Machine-learning estimates, not calculations

## monoclinic HfO2 (space group P21/c), tin-on-hafnium substitution neighboring an iron-on-hafnium substitution
ML-predicted HSE06 results
remark: shallow levels aren't counted
transition level above valence band (0/-1): 1.14 eV

## alpha-Al2O3 (space group R-3c), manganese interstitial defect neighboring a carbon-on-aluminum substitution
surrogate HSE06 results
remark: shallow levels aren't counted
transition level above valence band (+5/+4): 0.22 eV